To the reader: each result here is what a machine-learned model estimates the named functional would give, not a calculation or measurement. Some random noise has been added.

Applied to a single vanadium interstitial at the Si(001) face beneath a layer of Pt<sub>2</sub>Ge (remark: an idealized interface), ML-estimated r²SCAN gives the energy of segregation (dopant at the optimal interface site minus dopant in the semiconductor) as -2.1 eV.
Evaluating the work of separation for the Au(001)-on-OsO<sub>2</sub>(110) (rutile structure) interface carrying an amount of S equivalent to 1/3 ML (remark: this method has passed no lab check, and failed one on pairs that react) with ML-estimated r²SCAN+rVV10 gives 1.1 J m⁻².
The interfacial segregation energy for a single vanadium interstitial at the interface of Si(111) with an overlayer of Ga (remark: an idealized interface), according to ML-estimated r²SCAN, is -1.19 eV.
In this work, the relaxed work of separation (cost per unit area of detaching the film, with the impurity on the more favourable face) for the TiN(001)/PtSi(011) (MnP structure) stack with 0.35 ML of S between the layers (remark: this method has passed no lab check, and failed one on pairs that react) at the ML-estimated r²SCAN+rVV10 level is 1.4 J m⁻².
Estimated work of adhesion (energy per area to part the interface into relaxed surfaces, leaving the impurity where the energy is lower) for SiO<sub>2</sub>(101) (α-cristobalite structure) covered first with 8.6 atoms/nm² of N and then with Cu(001) (remark: this method failed a lab check: a work of adhesion's change between two substrates) (ML-estimated r²SCAN+rVV10): 0.5 J m⁻².
[ML-estimated HSE] The complex binding energy (neutral defects, positive means attraction) for the Hf–C complex (Hf_i–C_O) in α-quartz germanium(IV) oxide is 3.7 eV.
The interfacial work of separation that ML-estimated r²SCAN+rVV10 assigns to Ag(111) on MgAl<sub>2</sub>O<sub>4</sub>(001) (spinel structure) with a sheet density of 9.2e14 Cl atoms per cm² where the two meet (remark: this method failed a lab check: a work of adhesion's change between two substrates) is 0.6 J m⁻².
ML-estimated r²SCAN puts the interfacial dopant segregation energy for substitutional As where Nb<sub>3</sub>Ga<sub>2</sub> (relaxed from COD 1523839) meets Si(110) (remark: an idealized interface) at about -0.75 eV.
The predicted relaxed adhesion energy (work per area to split the interface, minimized over which surface keeps the impurity) for the Pb(001)/TaSi<sub>2</sub>(10-11) (C40 structure) stack with 6.3e14 S atoms per square centimetre between the layers (remark: this method has passed no lab check, and failed one on pairs that react), using ML-estimated r²SCAN+rVV10, is 0.66 J m⁻².
Within the ML-estimated r²SCAN approximation, the segregation energy per dopant atom for interstitial Zr at the buried interface of TiAl<sub>3</sub> (D022)-covered Ge(111) (remark: an idealized interface) takes the value -2.86 eV.
